Estimates for ideal, clean interfaces

LuPd(110) grown on ScNiSb(110)
functional: ML-predicted r²SCAN+rVV10
remark: this method failed a lab check: work of separation
W_sep: 2.37 J/m2